| Crystal | Space group | Theory | Predicted bandgap [eV] |
|---|---|---|---|
| Pb<sub>3</sub>MgS<sub>4</sub> | No. 123 | ML-DFT-HSE06 | 0.75 |